These calculated values have been blurred a little, so none is exact.

For the pairing energy for B_Si′ + C_i^{×} ⇌ (B_Si-C_i)′ (isolated defects minus complex) of C_i-B_Si in 4H-SiC, approximate DFT-HSE06 yields about 2.0 eV.
For V_C-V_C in cubic diamond (C), the pairing energy for n-type limit, E_F = E_c (isolated defects minus complex) at the approximate DFT-HSE06 level of theory is 1.78 eV.
With approximate DFT-HSE06, the pairing energy for F_O^{•} + V_Hf′′ ⇌ (F_O-V_Hf)′ (isolated defects minus complex) for V_Hf-F_O in hafnon (HfSiO4) is 2.4 eV.
In the case of V_Ga-B_Ga in wurtzite GaN (remark: B_Ga–v_Ga can rearrange into a lower defect), the pairing energy for B_Ga^{×} + V_Ga′′′ ⇌ (B_Ga-V_Ga)′′′ (isolated defects minus complex) from approximate DFT-HSE06 is 0.40 eV.
The approximate DFT-r2SCAN prediction for the pairing energy for Ca_Al′ + Y_Al^{×} ⇌ (Ca_Al-Y_Al)′ (isolated defects minus complex) of Y_Al-Ca_Al in alpha-Al2O3 is 0.15 eV.
Turning to V_O-Hf_Si in α-quartz SiO2 (remark: Hf_Si–v_O(+2) may not be converged), the approximate PBE0 pairing energy for Hf_Si^{×} + V_O^{••} ⇌ (Hf_Si-V_O)^{••} (isolated defects minus complex) amounts to about 1.43 eV.
Using approximate DFT-r2SCAN, we find that the pairing energy for Al_Hf′ + H_i^{•} ⇌ (Al_Hf-H_i)^{×} (isolated defects minus complex) for H_i-Al_Hf in monoclinic HfO2 (P2_1/c) is about 0.6 eV.
Density functional theory with approximate DFT-r2SCAN puts the pairing energy for B_Ga^{×} + Li_Ga′ ⇌ (B_Ga-Li_Ga)′ (isolated defects minus complex) for Li_Ga-B_Ga in wurtzite GaN (P6_3mc) at about 0.55 eV.
Result for Nb_Hf-N_O in monoclinic HfO2 (P2_1/c) (remark: the host may rearrange around N_O–Nb_Hf(+4); the host may rearrange around N_O(+3)), approximate DFT-r2SCAN level, pairing energy for N_O^{•••} + Nb_Hf^{•} ⇌ (N_O-Nb_Hf)^{••••} (isolated defects minus complex): about -0.8 eV.
The value we adopt for the approximate DFT-HSE06 pairing energy for W_Hf^{×} + V_O^{••} ⇌ (W_Hf-V_O)^{••} (isolated defects minus complex) of V_O-W_Hf in monoclinic HfO2 (P2_1/c) is 0.65 eV.
When P on Ge's site next to interstitial F in zinc-blende SiGe (F-43m, an ordered alloy) (remark: F_i can rearrange into a lower defect) is treated with approximate DFT-HSE06, the pairing energy for n-type limit, E_F = E_c (isolated defects minus complex) is about 1.15 eV.
This section concerns Sr_Hf-Ba_Hf in monoclinic HfO2 (P2_1/c), whose pairing energy for n-type limit, E_F = E_c (isolated defects minus complex) in approximate DFT-HSE06 is -0.9 eV.
The approximate DFT-r2SCAN data give the pairing energy for Ta_Hf^{•} + H_i^{•} ⇌ (Ta_Hf-H_i)^{••} (isolated defects minus complex) for H_i-Ta_Hf in hafnium oxide HfO2 (Pca2_1) as about 0.10 eV.
